SiO2 (space group P42/mnm), (110) surface by ML-RPBE => RPBE adsorption energy of OH 1.7 eV
61ZrO2-39TiO2 glass (mol%) by ML-r2SCAN+rVV10 (remark: a learned potential made the glass) => gravimetric density 4.9 g/cm³
93.6SiO2-6.4Al2O3 glass (mol%) by ML-r2SCAN (remark: a learned potential made the glass) => formation energy -2.9 eV atom⁻¹
CuLa3GeS7 (space group #173), C at the S position by ML-HSE06 (remark: further charges may be stable) => (0/+) level relative to the valence band maximum 0.9 eV